Estimated by a model fitted to DFT

We ran surrogate r²SCAN+rVV10 on zircon-structured ZrSiO4(100) with a V(110) overlayer (remark: this method failed a lab check: a work of adhesion's change between two substrates) and found that its separation work is 1.82 J/m^2.
We ran surrogate r²SCAN+rVV10 on Pm-3m Na3OCl(110) covered by Cmcm BaPdS2(110) and found that its ideal work of separation (W_sep) is 0.73 J/m^2.
When P42/nmc Nb4O5(100) on F-43m HoAuSn(110) is calculated with surrogate r²SCAN+rVV10 (remark: this method failed a lab check: work of separation), the ideal work of separation (W_sep) is 3.23 J/m^2.
We ran surrogate r²SCAN+rVV10 on P2_1/c Ca3WO6(001) covered by P2_1/c Sr2B2O5(100) and found that its ideal work of separation (W_sep) is 1.08 J/m^2.
When C2/c Al2Ge2O7(110) covered by Fm-3m Co(100) is calculated with surrogate r²SCAN+rVV10 (remark: this method failed a lab check: work of separation), the ideal work of separation (W_sep) is 1.2 J/m^2.
We ran surrogate r²SCAN+rVV10 on P4_2/mnm RuO2(100) covered by P4/mmm MnPt(001) and found that its ideal work of separation (W_sep) is 3.63 J/m^2.
We ran surrogate r²SCAN+rVV10 on I-42d CuBSe2(110) covered by C2/m Hf2Te(100) (remark: this method failed a lab check: work of separation) and found that its ideal work of separation (W_sep) is 1.37 J/m^2.
We ran surrogate r²SCAN+rVV10 on Fm-3m Ir(111) on Fm-3m ScB12(111) and found that its ideal work of separation (W_sep) is 5.54 J/m^2.
We ran surrogate r²SCAN+rVV10 on P213 FeSi(110) on Ama2 Sr2GeSe4(100) and found that its ideal work of separation (W_sep) is 0.89 J/m^2.
When P3_121 Te(10-10) covered by Pnma PtSi(100) is calculated with surrogate r²SCAN+rVV10 (remark: this method failed a lab check: work of separation), the ideal work of separation (W_sep) is 1.54 J/m^2.
We ran surrogate r²SCAN+rVV10 on Fm-3m Pt(100) covered by C2/m TiO(001) and found that its ideal work of separation (W_sep) is 4.29 J/m^2.
We ran surrogate r²SCAN+rVV10 on Fm-3m Cu(111) covered by Fm-3m NbC(100) and found that its ideal work of separation (W_sep) is 2.31 J/m^2.
We ran surrogate r²SCAN+rVV10 on P2/c InTaO4(010) covered by I4_1/amd WB(001) (remark: this method failed a lab check: work of separation) and found that its ideal work of separation (W_sep) is 1.68 J/m^2.
When Im-3m Nb(100) covered by P4/mmm FePt(101) is calculated with surrogate r²SCAN+rVV10, the ideal work of separation (W_sep) is 4.23 J/m^2.
We ran surrogate r²SCAN+rVV10 on rutile-structured RuO2(100) with a Ru(0001) overlayer (remark: this method has passed no lab check, and failed one on pairs that react) and found that its separation work is 2.94 J/m^2.
We ran surrogate r²SCAN+rVV10 on P6_3/mmc La(0001) covered by P6_3/mcm Hf5Si3(10-11) and found that its ideal work of separation (W_sep) is 2.61 J/m^2.
When R-3m NaHF2(01-12) covered by R-3m RbHoS2(10-14) is calculated with surrogate r²SCAN+rVV10, the ideal work of separation (W_sep) is 0.39 J/m^2.
We ran surrogate r²SCAN+rVV10 on Fm-3m NiSi2(110) on Fm-3m ThN(100) and found that its ideal work of separation (W_sep) is 2.33 J/m^2.
When Cmcm NiB(111) covered by P6_3/mcm Zr5Ge3(0001) is calculated with surrogate r²SCAN+rVV10, the ideal work of separation (W_sep) is 3 J/m^2.
When Fm-3m BaF2(110) covered by Cmcm ZrSi2(010) is calculated with surrogate r²SCAN+rVV10 (remark: this method failed a lab check: work of separation), the ideal work of separation (W_sep) is 0.76 J/m^2.
We ran surrogate r²SCAN+rVV10 on Pbcn Mo2C(111) covered by P4/mmm NbIr(100) and found that its ideal work of separation (W_sep) is 5.08 J/m^2.
We ran surrogate r²SCAN+rVV10 on P4_2/mnm CrO2(100) covered by Cmcm YGe3(010) and found that its ideal work of separation (W_sep) is 3.13 J/m^2.
When P2_1/c ZrO2(111) covered by Fm-3m CaS(100) is calculated with surrogate r²SCAN+rVV10, the ideal work of separation (W_sep) is 0.79 J/m^2.
When Pnma BaCl2(001) covered by F-43m GaAs(111)B is calculated with surrogate r²SCAN+rVV10, the ideal work of separation (W_sep) is 0.44 J/m^2.